Surrogate-model predictions for known or invented materials (not simulated directly).

K$_3$PS$_3$ [R3c]
functional: ML-r2SCAN meta-GGA
electron mass (along c): 3.3 m_e

Cs2Er2Bi2O7 [P-3m1]
functional: ML-r2SCAN meta-GGA
electron mass (along c): 1.67 m_e

F$_{12}$Rb$_4$SiTe [Pc]
functional: ML-r2SCAN meta-GGA
electron mass (along c): 4.4 m_e

Ag2Ta4O11 [R-3c]
functional: ML-r2SCAN meta-GGA
electron mass (along c): 0.50 m_e

Ag2P4O11 [R3c]
functional: ML-r2SCAN meta-GGA
electron mass (along c): 0.56 m_e

BiLiPdSe$_3$ [P2$_1$2$_1$2$_1$]
functional: ML-r2SCAN+rVV10
electron mass (along c): 0.51 m_e

CaF$_{12}$Ge$_2$Sr$_3$ [Cmc2$_1$]
functional: ML-r2SCAN+rVV10
electron mass (along c): 1.84 m_e

NaRhGeO4 [P21/m]
functional: ML-r2SCAN meta-GGA
electron mass (along c): 2.15 m_e